Estimates, from a fitted model

# ML-estimated band gap [electron-volts]
Ag2CaO7Ta2 | 3.3
Br6Na2Os | 1.8
Rb2Cd3Se4O12 | 4.6
SiO1.75S0.25 | 6.9
Se4SnTl4 | 1.2
LiP3Si3 | 2.1
AgHf1.9Ru0.1P3O12 | 4.2
Al1.05Ga0.95O3 | 6.3